ML estimates for materials that may not exist

ML-HSE06, on the structure from r2SCAN run on Fe3 Te4 Zn1 (P-43m, No. 215) finished: electronic permittivity in HSE06 = 8.2
ML-DFT-r2SCAN run on As1 O8 Pr2 V1 (I-4m2, No. 119) finished: electronic permittivity by r2SCAN = 3.63
ML-DFT-r2SCAN run on Ba1 Bi1 O6 Sr1 Ta1 (Pc, No. 7) finished: electronic permittivity by r2SCAN = 4.95
ML-r2SCAN and PBEsol+U run on Ag4 As2 Ni1 S6 (P21/c, No. 14) finished: electronic permittivity = 10.7
ML-r2SCAN+U and HSE06 run on Fe1 O4 Ru1 (P21/c, No. 14) finished: electronic permittivity = 10.0
ML-DFT-r2SCAN run on Mg1 P2 Si1 (Pna21, No. 33) finished: electronic permittivity by r2SCAN = 7.59
ML-DFT-r2SCAN run on Cu2 S2 Si1 Te1 (Imm2, No. 44) finished: electronic permittivity by r2SCAN = 9.6
ML-r2SCAN and r2SCAN+rVV10 run on In2AlPSe3 (Cm) finished: electronic permittivity = 7.06
ML-DFT-HSE06 run on Cl5 Sn2 Tl1 (I4/mcm, No. 140) finished: electronic permittivity = 4.56
ML-r2SCAN and r2SCAN+rVV10 run on Ag6 O20 P4 Se3 Sn2 (Cmc21, No. 36) finished: electronic permittivity = 3.75
ML-DFT-r2SCAN run on O12 Po1 Se3 Zn1 (R3c, No. 161) finished: electronic permittivity = 3.43
ML-DFT-r2SCAN run on Rb2PbCdF6 (Fm-3m) finished: electronic permittivity = 2.51
ML-DFT-HSE06 run on Cd1 Fe2 O24 P6 Sb2 (R-3, No. 148) finished: electronic permittivity = 2.97
ML-r2SCANh run on Ca3 Se1 Te2 (P-3m1, No. 164) finished: electronic permittivity = 5.42
ML-DFT-HSE06 run on Ag1 Bi5 Se8 (F-43m, No. 216) finished: electronic permittivity = 10.5
ML-DFT-r2SCAN run on K2La2MoW3O16 (R3m) finished: electronic permittivity = 3.61
ML-r2SCAN and r2SCAN+rVV10 run on Li3H5NO2SMg (P212121) finished: electronic permittivity = 2.73
ML-DFT-r2SCAN run on As3 H3 O9 Y2 (Pnma, No. 62) finished: electronic permittivity by r2SCAN = 3.11
ML-DFT-r2SCAN run on Ca1 Hf1 O8 P2 (C2/c, No. 15) finished: electronic permittivity = 2.97
ML-DFT-r2SCAN run on Bi1 O4 Y1 (C2/c, No. 15) finished: electronic permittivity = 5.39
ML-r2SCAN+U and HSE06 run on Ba2 F14 In1 Mg1 Mo2 (P21, No. 4) finished: electronic permittivity = 2.47
ML-DFT-r2SCAN run on Ge1 S1 Se1 (P21/c, No. 14) finished: electronic permittivity = 5.70
ML-DFT-HSE06 run on Sr2ZnAsN (P21/m) finished: electronic permittivity = 7.15
ML-r2SCAN and HSE06 run on Tl3F8 (P21/c) finished: electronic permittivity = 3.05